These calculated values have been blurred a little, so none is exact

[approximate DFT-HSE06] α-Al2O3, C_Al–H_i: binding energy (positive if they attract) (between neutral defects) = 4.73 eV
[approximate DFT-HSE06] m-HfO2, Ba_Hf–Li_i: binding energy (positive if they attract) (Ba_Hf(-2) + Li_i(+1) → Ba_Hf–Li_i(-1)) = 0.7 eV
[approximate DFT-HSE06] Hf1 O4 Zr1 (Pc), C_O–Ga_Hf, an ordered alloy: binding energy (positive if they attract) (C_O(-2) + Ga_Hf(-1) → C_O–Ga_Hf(-3)) = 0.4 eV
[approximate DFT-HSE06] Si, N_Si–O_i: transition level above valence band (+1/0) = -0.01 eV
[approximate DFT-HSE06] 4H-SiC (P63mc), vanadium (V, which isn't a vacancy) on Si's site next to a vacancy of C: binding energy (positive if they attract) (vanadium_Si(0) + v_C(+1) → vanadium_Si–v_C(+1)) = 2.17 eV
[approximate DFT-HSE06] low quartz (SiO2), Al_Si–Sn_Si: binding energy (positive if they attract) (Al_Si(+1) + Sn_Si(0) → Al_Si–Sn_Si(+1)) = 0.34 eV
[approximate DFT-HSE06] Cd1 Te1, diffusion of Cd-site Mg via Cd vacancies, q = -2: migration barrier (in all three dimensions) = 0.96 eV
[approximate DFT-HSE06] hexagonal GeO2, Hf_Ge–N_O: binding energy (positive if they attract) (Hf_Ge(0) + N_O(-1) → Hf_Ge–N_O(-1)) = -1.01 eV
[approximate DFT-r2SCAN] zinc-blende BAs (F-43m), diffusion of interstitial Mg, q = +2: migration barrier (in all three dimensions) = 2.37 eV
[approximate DFT-r2SCAN] wurtzite BeO (P63mc), diffusion of interstitial Li, q = +1: migration barrier (within the (0 0 1) plane) = 1.4 eV
[approximate DFT-HSE06] B1 N1 (F-43m), C_B–Si_B (remark: at or just beyond a band edge in HSE06): transition level above valence band (0/-1) = 5.64 eV
[approximate DFT-HSE06] monoclinic ZrO2 (P21/c), N on O's site next to interstitial H (remark: N_O–H_i(+6) may not be converged): binding energy (positive if they attract) (Fermi level at the host's own trapped hole's level) = -0.67 eV
[approximate DFT-HSE06] Hf1 O4 Si1 (I41/amd), P_Si–H_i: binding energy (positive if they attract) (between neutral defects) = 4.28 eV
[approximate DFT-HSE06] Ga1 N1, Cd_Ga–H_i: binding energy (positive if they attract) (Fermi level at mid-gap) = 0.97 eV
[approximate DFT-HSE06] cubic CaF2, Y_Ca–v_Ca: transition level below conduction band (0/-1) = 7.51 eV
[approximate DFT-r2SCAN] Mg1 O1, diffusion of Mg-site Li via Mg vacancies, q = -3 (remark: The guest and the vacancy have formal charges of one sign, so they may repel, and be kept together only by the definition): migration barrier (in all three dimensions) = 1.24 eV
[approximate DFT-HSE06] β-Ga2O3 (C2/m), Al on Ga's site next to Be on Ga's site: binding energy (positive if they attract) (Al_Ga(0) + Be_Ga(0) → Al_Ga–Be_Ga(0)) = 0.13 eV
[approximate DFT-HSE06] Se1 Zn1, N_Se–v_Zn (remark: N_Se–v_Zn can rearrange into a lower defect): binding energy (positive if they attract) (N_Se(-1) + v_Zn(-2) → N_Se–v_Zn(-3)) = -1.58 eV
[approximate DFT-HSE06] zinc-blende GaAs (F-43m), Mg on Ga's site next to Te on As's site: binding energy (positive if they attract) (between neutral defects) = 2.2 eV
[approximate DFT-HSE06] α-SnO (P4/nmm), F_O–v_Sn: binding energy (positive if they attract) (F_O(+1) + v_Sn(-2) → F_O–v_Sn(-1)) = 1.13 eV
[approximate DFT-HSE06] In1 P1, O_P–S_P (remark: the host may rearrange around O_P–S_P(0)): binding energy (positive if they attract) (between neutral defects) = 0.67 eV